Estimates, from a fitted model

# ML-estimated band gap energy [electronvolts]; ML-estimated average atomic volume [Å³]
CaAg4C2S2N2O2: 2.6 16.77
Sr2.72Y1.28Te3: 1.5 34.7
CaMn1.88Mg0.12P2: 0.8 18.64
BeNa2GeS4: 3.6 20.3
Te0.27WSe1.73 (P-6m2): 1.5 21.1
Ag2PtS2: 0.79 18.55
B5Se8Tl: 2.2 21.6
Na6PClO5: 5.3 14.48